Rough figures, taken from calculations and perturbed at random.

With exchange and correlation described by approximate HSE, the binding energy Eb (positive = bound) for EF at the CBM for boron on the silicon site adjacent to phosphorus on the silicon site (BSi–PSi) in α-quartz silica (P3_221) (remark: the host may rearrange around B_Si–P_Si(-2)) is 0.2 eV.
We consider B on C's site next to Cl on C's site in 4H-SiC (P63mc), for which the approximate HSE binding energy Eb (positive = bound) for EF at the VBM is 0.7 eV.
Property: binding energy Eb (positive = bound) for S_{C}²⁺ + V_{C}²⁺ ⇌ (S_{C}–V_{C})⁴⁺; system: sulfur on the carbon site adjacent to a carbon-site vacancy (SC–VC) in 4H-silicon carbide (remark: S_C–v_C(+4) may not be converged); approximate r²SCAN value: -1.4 eV.
Our approximate HSE estimate of the binding energy Eb (positive = bound) for Sc_{Zr}⁻ + V_{O}²⁺ ⇌ (Sc_{Zr}–V_{O})⁺ for Sc on Zr's site next to a vacancy of O in monoclinic ZrO2 (P21/c) is about 0.95 eV.
Within approximate HSE, the binding energy Eb (positive = bound) for EF at the CBM for Mg on Si's site next to Mg on Si's site in 4H-SiC (P63mc) (remark: Mg_Si–Mg_Si(-4) may not be converged; Mg_Si–Mg_Si can rearrange into a lower defect) comes to about -1.97 eV.
For Nb on Ti's site next to a vacancy of Ti in tetragonal SrTiO3 (I4/mcm) (remark: sensitive to the host's soft mode; the perfect host can distort, which the reference lacks; Nb_Ti–v_Ti can rearrange into a lower defect; v_Ti can rearrange into a lower defect), approximate HSE gives the binding energy Eb (positive = bound) for EF at midgap as about -0.43 eV.
The approximate HSE prediction for the binding energy Eb (positive = bound) for In_{Hf}⁻ + Ti_{Hf}⁻ ⇌ (In_{Hf}–Ti_{Hf})²⁻ of indium on the hafnium site adjacent to titanium on the hafnium site (InHf–TiHf) in monoclinic hafnium oxide is about -0.50 eV.
For La on Zr's site next to Ti on Zr's site in monoclinic ZrO2 (P21/c) (remark: the host may rearrange around La_Zr–Ti_Zr(+2); the host may rearrange around La_Zr(+1)), we find the approximate PBE0 binding energy Eb (positive = bound) for La_{Zr}⁺ + Ti_{Zr}⁺ ⇌ (La_{Zr}–Ti_{Zr})²⁺ to be about 0.73 eV.
The entry for F on O's site next to Mg on Hf's site in monoclinic HfO2 (P21/c) records the approximate r²SCAN binding energy Eb (positive = bound) for F_{O}⁺ + Mg_{Hf}²⁻ ⇌ (F_{O}–Mg_{Hf})⁻ as about 1.0 eV.
We consider F on O's site next to interstitial H in HfZrO4 (Pc, an ordered alloy), for which the approximate HSE binding energy Eb (positive = bound) for EF at the CBM is about 0.92 eV.
The binding energy Eb (positive = bound) for Zn_{In}⁻ + Zn_{In}⁻ ⇌ (Zn_{In}–Zn_{In})²⁻ obtained with approximate HSE for zinc on the indium site adjacent to zinc on the indium site (ZnIn–ZnIn) in cubic indium phosphide (F-43m) is about 0.10 eV.
With exchange and correlation described by approximate HSE, the binding energy Eb (positive = bound) for EF at midgap for substitutional antimony adjacent to substitutional selenium (SbSi–SeSi) in c-silicon is 0.49 eV.
Applied to Ta on Zr's site next to Y on Zr's site in monoclinic ZrO2 (P21/c), approximate PBE0 gives the binding energy Eb (positive = bound) for Ta_{Zr}⁰ + Y_{Zr}⁻ ⇌ (Ta_{Zr}–Y_{Zr})⁻ as 0.28 eV.
For aluminum on the titanium site adjacent to magnesium on the titanium site (AlTi–MgTi) in antiferrodistortive strontium titanate (remark: sensitive to the host's soft mode; the perfect host can distort, which the reference lacks), the approximate r²SCAN binding energy Eb (positive = bound) for Al_{Ti}⁻ + Mg_{Ti}²⁻ ⇌ (Al_{Ti}–Mg_{Ti})³⁻ is -0.51 eV.
The binding energy Eb (positive = bound) for Mg_{Ga}⁻ + O_{P}⁺ ⇌ (Mg_{Ga}–O_{P})⁰ obtained with approximate r²SCAN for magnesium on the gallium site adjacent to oxygen on the phosphorus site (MgGa–OP) in zincblende gallium phosphide (F-43m) is about 1.77 eV.
We consider beryllium on the gallium site adjacent to magnesium on the gallium site (BeGa–MgGa) in β-gallium oxide (C2/m) (remark: the host may rearrange around Be_Ga–Mg_Ga(+1)), for which the approximate r²SCAN binding energy Eb (positive = bound) for Be_{Ga}⁺ + Mg_{Ga}⁰ ⇌ (Be_{Ga}–Mg_{Ga})⁺ is about -0.1 eV.
The predicted binding energy Eb (positive = bound) for EF at the CBM for substitutional phosphorus adjacent to substitutional zinc (PSi–ZnSi) in diamond cubic silicon, using approximate HSE, is about 1.3 eV.
